Machine-learning estimates, not calculations

Calculations on I-42d ZnSiAs2(100) on Fd-3m C(100) with ML-estimated r²SCAN+rVV10 yield an interface separation energy of 2.61 J m⁻².
With ML-estimated r²SCAN+rVV10, we obtain for BaPd (010) (Cmcm)/NiMnSb (100) (F-43m) an interface separation energy of 1.61 J m⁻².
With ML-estimated r²SCAN+rVV10, we obtain for I-4 ZnIn2Te4(100) on F-43m ScNiSb(100) an interface separation energy of 1.35 J m⁻².
Calculations on YZn (110) (Pm-3m)/ZrTe2 (0001) (P-3m1) with ML-estimated r²SCAN+rVV10 yield an interface separation energy of 1.54 J m⁻².
With ML-estimated r²SCAN+rVV10, we obtain for Hf (0001) (P63/mmc)/Ga2S3 (010) (Cc) (remark: this method failed a lab check: work of separation) an interface separation energy of 2.47 J m⁻².
With ML-estimated r²SCAN+rVV10, we obtain for Mo (110) (Im-3m)/NdMg2 (111) (Fd-3m) an interface separation energy of 2.98 J m⁻².
Calculations on YPt3 (111) (Pm-3m)/LaMg (111) (Pm-3m) with ML-estimated r²SCAN+rVV10 yield an interface separation energy of 3.44 J m⁻².
With ML-estimated r²SCAN+rVV10, we obtain for Ir(111) on B-ended ScB2(11−21) (aluminium diboride structure) (remark: this method has passed no lab check, and failed one on pairs that react) a work of interfacial separation per unit area of 5.27 J m⁻².
Calculations on HfSiO4 (100) (I41/amd)/InGaO3 (0001) (P63/mmc) with ML-estimated r²SCAN+rVV10 yield an interface separation energy of 1.24 J m⁻².
With ML-estimated r²SCAN+rVV10, we obtain for Hf (0001) (P63/mmc)/FeSn (0001) (P6/mmm) an interface separation energy of 4.12 J m⁻².
With ML-estimated r²SCAN+rVV10, we obtain for Cmcm ScGe(001) on Pmmn Cu3Ge(100) an interface separation energy of 1.97 J m⁻².
Calculations on TiTc (110) (Pm-3m)/NbAu2 (10-10) (P6/mmm) with ML-estimated r²SCAN+rVV10 yield an interface separation energy of 4.72 J m⁻².
With ML-estimated r²SCAN+rVV10, we obtain for NbB2 (0001) (P6/mmm)/Ta2GaC (0001) (P63/mmc) an interface separation energy of 6.71 J m⁻².
With ML-estimated r²SCAN+rVV10, we obtain for Ru4Si3 (001) (Pnma)/CaZnF4 (001) (I41/a) (remark: this method failed a lab check: work of separation) an interface separation energy of 0.71 J m⁻².
Calculations on Fm-3m Al(110) on P6/mmm TaB2(10-11) with ML-estimated r²SCAN+rVV10 yield an interface separation energy of 2.14 J m⁻².
Calculations on LaMg (110) (Pm-3m)/TaN (11-20) (P-62m) with ML-estimated r²SCAN+rVV10 yield an interface separation energy of 3.05 J m⁻².
With ML-estimated r²SCAN+rVV10, we obtain for AlTi4N3 (0001) (P63/mmc)/ScS (100) (Fm-3m) an interface separation energy of 2.44 J m⁻².
Calculations on Pm-3m LaPb3(111) on P63/mmc Mg(0001) with ML-estimated r²SCAN+rVV10 yield an interface separation energy of 1.21 J m⁻².
With ML-estimated r²SCAN+rVV10, we obtain for Ta2GaC (0001) (P63/mmc)/YSi2 (11-20) (P6/mmm) an interface separation energy of 3.42 J m⁻².
Calculations on MoB2 (01-12) (R-3m)/Pt3Si (11-1) (C2/m) with ML-estimated r²SCAN+rVV10 yield an interface separation energy of 3.62 J m⁻².
Calculations on Fe (110) (Im-3m)/Ir4Si5 (001) (P21/m) with ML-estimated r²SCAN+rVV10 yield an interface separation energy of 3.87 J m⁻².
Calculations on BaSnO3 (100) (Pm-3m)/ZnTe (100) (F-43m) with ML-estimated r²SCAN+rVV10 yield an interface separation energy of 1.29 J m⁻².
Calculations on TiAl3 (112) (I4/mmm)/NaHF2 (01-12) (R-3m) with ML-estimated r²SCAN+rVV10 (remark: this method failed a lab check: work of separation) yield an interface separation energy of 0.57 J m⁻².
With ML-estimated r²SCAN+rVV10, we obtain for R-3m La2GeI2(0001) on P-3m1 CaZn2P2(10-11) an interface separation energy of 0.27 J m⁻².
Calculations on Tm2O2S (0001) (P-3m1)/Rb2O (111) (Fm-3m) with ML-estimated r²SCAN+rVV10 yield an interface separation energy of 0.45 J m⁻².
With ML-estimated r²SCAN+rVV10, we obtain for CaBr2 (110) (Pnnm)/TmNiSb (110) (F-43m) an interface separation energy of 0.74 J m⁻².
Calculations on Immm Nb3B4(001) on P4/mmm TiAlN2(001) [rock salt (100)] with ML-estimated r²SCAN+rVV10 yield an interface separation energy of 2.96 J m⁻².
Calculations on Nb4O5 (100) (P42/nmc)/PtTe (0001) (R-3m) with ML-estimated r²SCAN+rVV10 yield an interface separation energy of 1.77 J m⁻².
With ML-estimated r²SCAN+rVV10, we obtain for TaRu (101) (P4/mmm)/FeF2 (001) (P42/mnm) (remark: this method failed a lab check: work of separation) an interface separation energy of 2.65 J m⁻².
With ML-estimated r²SCAN+rVV10, we obtain for NiAl (110) (Pm-3m)/RbHoSe2 (10-14) (R-3m) (remark: this method failed a lab check: work of separation) an interface separation energy of 0.76 J m⁻².
Calculations on Ir4Si5 (001) (P21/m)/Mg (10-10) (P63/mmc) with ML-estimated r²SCAN+rVV10 yield an interface separation energy of 2.33 J m⁻².
With ML-estimated r²SCAN+rVV10, we obtain for Ti2O (10-10) (P-3m1)/Sr3P4 (010) (Fdd2) (remark: this method failed a lab check: work of separation) an interface separation energy of 2.6 J m⁻².